ML estimates for possibly hypothetical materials (not calculations).

Within ML-r2SCAN meta-GGA, Y3IrC4 (space group Immm) is found to have a rigidity modulus of 90 GPa. Within ML-r²SCAN with HSE06 band edges, interstitial Sr in SrMgSi (space group Pnma) (in the growth that favours it most) (remark: further charges may be stable) is found to have a formation energy (E_F = E_g/2) of 4.02 eV. Within ML-r2SCAN meta-GGA, Hf₅Mn₆Fe₄Si₁₀ (space group C2/m, monoclinic) is found to have an electron-phonon resistivity at 300 K of 142 micro-ohm cm. A missing silicon atom in monocalcium silicate (space group P1̄, triclinic) was studied in ML-HSE06 hybrid DFT (remark: further charges may be stable), where its (+/0) donor level above the valence band equals 1.58 eV.